Calculated results with some random noise added

Task: estimate the approximate HSE result for a tin–carbon defect pair (Sn_In–C_P) in indium(III) phosphide (InP).
Answer: binding energy (positive if they attract) (Fermi level at mid-gap) 0.45 eV

Q: What does approximate HSE give for an yttrium–hafnium defect pair (Y_Zr–Hf_Zr) in monoclinic zirconium oxide?
A: The binding energy (positive if they attract) (Hf_Zr(0) + Y_Zr(-1) → Hf_Zr–Y_Zr(-1)) is -0.21 eV.

Q: What does approximate HSE give for a strontium–gallium defect pair (Sr_Hf–Ga_Hf) in ordered Hf0.5Zr0.5O2 (Pc) (an ordered alloy) (remark: the host may rearrange around Ga_Hf–Sr_Hf(0))?
A: The binding energy (positive if they attract) (Ga_Hf(0) + Sr_Hf(0) → Ga_Hf–Sr_Hf(0)) is 0.92 eV.

Task: estimate the approximate HSE result for an yttrium–silicon defect pair (Y_Hf–Si_Hf) in monoclinic hafnium dioxide (P2_1/c).
Answer: binding energy (positive if they attract) (Fermi level at mid-gap) 0.33 eV

Task: estimate the approximate HSE result for a zirconium–carbon defect pair (Zr_Al–C_N) in aluminium nitride (AlN) (remark: C_N–Zr_Al(+4) may not be converged; C_N(+5) may not be converged).
Answer: binding energy (positive if they attract) (Fermi level at the valence band's top) -1.39 eV

Task: estimate the approximate HSE result for a vacancy–boron defect pair (V_C–B_C) in 4H-carborundum (P6_3mc).
Answer: binding energy (positive if they attract) (B_C(-1) + v_C(+2) → B_C–v_C(+1)) 1.46 eV

Q: What does approximate HSE give for a vacancy–nitrogen defect pair (V_Al–N_O) in theta-aluminium oxide (C2/m) (remark: N_O–v_Al can rearrange into a lower defect)?
A: The binding energy (positive if they attract) (N_O(+1) + v_Al(-1) → N_O–v_Al(0)) is 3.35 eV.

Q: What does approximate HSE give for C on Si's site next to interstitial O in diamond cubic Si (Fd-3m)?
A: The binding energy (positive if they attract) (between neutral defects) is 0.74 eV.